# Estimates from a network trained on simulations for known or invented materials (not first-principles results)

ML-r2SCAN+rVV10 run on a-Ge0.33As0.17Te0.5 (remark: a learned potential made the glass) finished: formation energy = 0.08 eV/atom
ML-r2SCAN+rVV10 run on C-type Pr2O3(100) with a hexagonal PrBr3(10-10) overlayer (remark: this method failed a lab check) finished: work of separation = 0.83 J/m²
ML-r2SCAN+rVV10 run on Ca3LaSb3 (space group P213) finished: hole mass = 0.35 m_e
an ML model of a learned potential run on a-Ta0.75Ti0.25O2.375 finished: density = 5.86 g/cm³
ML-r2SCAN run on SrPtSb (space group P-6m2), (10-10)-oriented surface finished: adsorption energy of CO by r2SCAN = -1.52 eV
ML-r2SCAN+rVV10 run on SiP2O7 (space group P63/m), (11-20)-oriented surface finished: surface energy = 1.09 J/m²
ML-r2SCAN+rVV10 with HSE06 band edges run on ML Bi2Se3 contacted by Mg(0001) (remark: this method failed a lab check) finished: electron barrier = -0.87 eV
ML-r2SCAN+rVV10 run on cubic InAs(110) with a SiC(100) [F-43m] overlayer (remark: this method failed a lab check) finished: work of separation = 2.73 J/m²